A fitted model's guesses for possibly hypothetical materials (not simulated directly).

ML-r2SCAN+rVV10 with HSE06 band edges gives h-BN monolayer/Tl (0001) (remark: this method failed a lab check) an n-type SBH of 2.17 eV. ML-r2SCAN+rVV10 with HSE06 band edges gives MoSi2N4 monolayer/TaS2 (remark: this method failed a lab check) an n-type SBH of 1.99 eV.